Ta$_{68}$Si$_{21}$Ag$_{11}$ glass was studied in ML-DFT (r2SCAN) (remark: a learned potential made the glass), where its mass density ρ$_m$ equals 13.80 g/cm³.

Within ML-r2SCAN+rVV10, SiO$_2$-ZrO$_2$ glass (molar ratio 63:37) (remark: a learned potential made the glass) is found to have a mass density ρ$_m$ of 3.28 g/cm³.

Ta$_2$O$_5$–Bi$_2$O$_3$–SiO$_2$–Nb$_2$O$_5$ glass (36.8 mol% Ta$_2$O$_5$, 32.5 mol% Bi$_2$O$_3$, 24.6 mol% SiO$_2$, 6.1 mol% Nb$_2$O$_5$) was studied in ML-r2SCAN+rVV10 (remark: a learned potential made the glass), where its mass density ρ$_m$ equals 7.19 g/cm³.

Within ML-r2SCAN+rVV10, Se$_{88}$Mg$_{12}$ glass (remark: a learned potential made the glass) is found to have a mass density ρ$_m$ of 4.14 g/cm³.